# Predictions of a model fitted to DFT for real and hypothetical materials

Within ML-r2SCAN meta-GGA, Sr3Zr3Ga12SbAu4 (Imm2, orthorhombic) is found to have a T_vis of a 10 nm film of 18.1 %. Within ML-r2SCAN meta-GGA, IrCu2Al6 (P23, cubic) is found to have a T_vis of a 10 nm film of 21.9 %. Au8Zn2Ga (C2/m, monoclinic) was studied in ML-r2SCAN meta-GGA, where its T_vis of a 10 nm film equals 29.8 %. Ti4Au2AsP (P-3m1) was studied in ML-r2SCAN meta-GGA, where its T_vis of a 10 nm film equals 27.6 %. Ga2Mo6Ta (P-3m1, trigonal) was studied in ML-r2SCAN meta-GGA, where its T_vis of a 10 nm film equals 15.0 %. Within ML-r2SCAN meta-GGA, ScNiCuInP (P4/nmm, tetragonal) is found to have a T_vis of a 10 nm film of 28.4 %. Within ML-r2SCAN meta-GGA, Mg2Pd4BiSb3 (P-4m2, tetragonal) is found to have a T_vis of a 10 nm film of 46.2 %. YNi2Mg (P6_3/mmc, hexagonal) was studied in ML-r2SCAN meta-GGA, where its T_vis of a 10 nm film equals 27.8 %. Within ML-r2SCAN meta-GGA, Nb15Ir (Pm-3m) is found to have a T_vis of a 10 nm film of 17.5 %. Within ML-r2SCAN meta-GGA, Y2CaTiAs4 (P6/mmm) is found to have a T_vis of a 10 nm film of 39.1 %. Within ML-r2SCAN meta-GGA, Ca2PtGe (P21/m) is found to have a T_vis of a 10 nm film of 38.7 %. Within ML-r2SCAN meta-GGA, OZn3Ga2 (C2/m, monoclinic) is found to have a T_vis of a 10 nm film of 13.6 %. CrCoIr2 (P4/mmm) was studied in ML-r2SCAN meta-GGA, where its T_vis of a 10 nm film equals 8.9 %. La2Ti3Ga (Pmm2, orthorhombic) was studied in ML-r2SCAN meta-GGA, where its T_vis of a 10 nm film equals 19.9 %. Y3Sc19AlCu12N4 (C2/m, monoclinic) was studied in ML-r2SCAN meta-GGA, where its T_vis of a 10 nm film equals 36.8 %. LaYIr2Bi4 (P4mm, tetragonal) was studied in ML-r2SCAN+rVV10, where its T_vis of a 10 nm film equals 27.7 %. Pd4Pt2Cu3 (C2/m, monoclinic) was studied in ML-r2SCAN meta-GGA, where its T_vis of a 10 nm film equals 23.0 %. Within ML-r2SCAN meta-GGA, MnFe4Ni3Pt (P-1, triclinic) is found to have a T_vis of a 10 nm film of 19.7 %. Al5VCo4 (P4/mmm, tetragonal) was studied in ML-r2SCAN meta-GGA, where its T_vis of a 10 nm film equals 25.6 %. YBa5 (Immm, orthorhombic) was studied in ML-r2SCAN meta-GGA, where its T_vis of a 10 nm film equals 44.5 %. Y4BaGaC2 (P-6m2, hexagonal) was studied in ML-r2SCAN meta-GGA, where its T_vis of a 10 nm film equals 39.6 %. Si2VZn (P4/mmm, tetragonal) was studied in ML-r2SCAN meta-GGA, where its T_vis of a 10 nm film equals 19.8 %. Within ML-r2SCAN meta-GGA, Zr6Si (P4/nbm, tetragonal) is found to have a T_vis of a 10 nm film of 20.5 %. Ge3PtAl4 (P3m1) was studied in ML-r2SCAN meta-GGA, where its T_vis of a 10 nm film equals 27.4 %. Within ML-r2SCAN meta-GGA, Ca3Ni2Ba4 (C2/m, monoclinic) is found to have a T_vis of a 10 nm film of 41.9 %. Within ML-r2SCAN meta-GGA, NdPtGa3 (I-4m2, tetragonal) is found to have a T_vis of a 10 nm film of 23.3 %. Zr2BCl (P6_3/mmc, hexagonal) was studied in ML-r2SCAN meta-GGA, where its T_vis of a 10 nm film equals 37.9 %. Sc6Ga2Au4C9 (P3m1, trigonal) was studied in ML-r2SCAN meta-GGA, where its T_vis of a 10 nm film equals 36.9 %. AuGaAl4 (Cmmm, orthorhombic) was studied in ML-r2SCAN meta-GGA, where its T_vis of a 10 nm film equals 9.4 %. Hf3Ni6F2 (Im-3m) was studied in ML-r2SCAN meta-GGA, where its T_vis of a 10 nm film equals 20.5 %. V6CO2 (C2/m, monoclinic) was studied in ML-r2SCAN meta-GGA, where its T_vis of a 10 nm film equals 17.8 %. Within ML-r2SCAN meta-GGA, Mg4TiIr5 (P4/mmm, tetragonal) is found to have a T_vis of a 10 nm film of 25.3 %.